Y2In5Au12(10-11) surface [R-3m, No. 166] / ML-r2SCAN / r²SCAN ΔE_ads(N): 0.5 eV
Sc2Mg5In(0 1 0) surface [Amm2, No. 38] / ML-r2SCAN / r²SCAN ΔE_ads(H): -0.9 eV